Estimated by a model fitted to DFT

estimated r2SCAN+rVV10 run on cubic GaAs(110) grown on cubic ZnS(100) finished: work of separation = 0.5 J/m²
estimated r2SCAN+rVV10 run on B2 NdCd(111) grown on orthorhombic VB(010) finished: work of separation = 3.2 J/m²
estimated r2SCAN+rVV10 run on Li-terminated LiAlO2(101)–CoAl(110) interface (remark: this method failed a lab check: a work of adhesion's change between two substrates) finished: work of separation = 0.9 J/m²
estimated r2SCAN+rVV10 run on body-centered cubic Li(110) grown on tetragonal TiH2(101) finished: work of separation = 1.4 J/m²
estimated r2SCAN+rVV10 run on tetragonal MnAl(001) grown on marcasite-type NiSb2(010) finished: work of separation = 2.3 J/m²
estimated r2SCAN+rVV10 run on orthorhombic Rb2Se3(010) grown on tetragonal RbAgO(110) finished: work of separation = 0.4 J/m²
estimated r2SCAN+rVV10 run on cubic Laves phase HfMo2(110) grown on orthorhombic Sc2S3(001) (remark: this method failed a lab check: work of separation) finished: work of separation = 2.1 J/m²
estimated r2SCAN+rVV10 run on MoSi2(101)–CuZn(110) interface (remark: this method has passed no lab check, and failed one on pairs that react) finished: work of separation = 3 J/m²
estimated r2SCAN+rVV10 run on Fm-3m ZrN(100) on F-43m InSb(110) (remark: this method failed a lab check: work of separation) finished: work of separation = 1.1 J/m²
estimated r2SCAN+rVV10 run on orthorhombic PdGe(111) grown on hexagonal Ta4AlC3(0001) finished: work of separation = 3.9 J/m²
estimated r2SCAN+rVV10 run on CsCl-type ErMg(111) grown on monoclinic TaAs2(10-1) finished: work of separation = 2.9 J/m²
estimated r2SCAN+rVV10 run on monoclinic CuAl(001) grown on cubic Ir(111) finished: work of separation = 4.4 J/m²
estimated r2SCAN+rVV10 run on hexagonal LaGa2(10-12) grown on face-centered cubic Ag(100) finished: work of separation = 1.8 J/m²
estimated r2SCAN+rVV10 run on trigonal MgBr2(0001) grown on hexagonal Al5C3N(0001) finished: work of separation = 0.3 J/m²
estimated r2SCAN+rVV10 run on Fm-3m NiSi2(111) on I41md TaP(103) finished: work of separation = 1.9 J/m²
estimated r2SCAN+rVV10 run on Pa-3 PdSb2(110) on Fm-3m Ir(110) finished: work of separation = 3.9 J/m²
estimated r2SCAN+rVV10 run on SnO2(110)–Al3Sc(111) interface (remark: this method failed a lab check: a work of adhesion's change between two substrates) finished: work of separation = 2.2 J/m²
estimated r2SCAN+rVV10 run on cubic YZn(100) grown on NaCl-type InTe(100) finished: work of separation = 2.2 J/m²
estimated r2SCAN+rVV10 run on orthorhombic YF3(010) grown on cubic ZnSe2(110) finished: work of separation = 0.3 J/m²
estimated r2SCAN+rVV10 run on Im-3m K(100) on Fd-3m YPt2(110) finished: work of separation = 0.9 J/m²
estimated r2SCAN+rVV10 run on face-centered cubic Au(110) grown on cubic BaF2(110) (remark: this method failed a lab check: work of separation) finished: work of separation = 0.4 J/m²
estimated r2SCAN+rVV10 run on WB(112)–Pd(001) interface (remark: this method has passed no lab check, and failed one on pairs that react) finished: work of separation = 4.2 J/m²
estimated r2SCAN+rVV10 run on hexagonal Ru7B3(10-10) grown on orthorhombic GeSe(100) (remark: this method failed a lab check: work of separation) finished: work of separation = 2.6 J/m²
estimated r2SCAN+rVV10 run on orthorhombic ZrSi(010) grown on trigonal Ni2In3(0001) finished: work of separation = 1.7 J/m²
estimated r2SCAN+rVV10 run on SrO-terminated SrTiO3(001)–In(101) interface (remark: this method failed a lab check: a work of adhesion's change between two substrates) finished: work of separation = 0.6 J/m²
estimated r2SCAN+rVV10 run on trigonal Zr5Te6(10-10) grown on low-temperature CrI3(0001) (remark: this method failed a lab check: work of separation) finished: work of separation = 0.3 J/m²
estimated r2SCAN+rVV10 run on cubic LaMg2(111) grown on hexagonal Mg(10-10) finished: work of separation = 1.7 J/m²
estimated r2SCAN+rVV10 run on orthorhombic PdGe(111) grown on rhombohedral RbSmO2(10-11) (remark: this method failed a lab check: work of separation) finished: work of separation = 1 J/m²
estimated r2SCAN+rVV10 run on quartz-type GeO2(0001)–Pt(001) interface (remark: this method failed a lab check: a work of adhesion's change between two substrates) finished: work of separation = 0.4 J/m²
estimated r2SCAN+rVV10 run on Cmcm HfGe2(021) on P63/mmc Os(10-10) finished: work of separation = 3.9 J/m²
estimated r2SCAN+rVV10 run on hexagonal WC(11-20) grown on A15 Nb3Au(110) finished: work of separation = 5 J/m²
estimated r2SCAN+rVV10 run on hexagonal Cr2AlC(0001) grown on B2 TbZn(100) finished: work of separation = 4 J/m²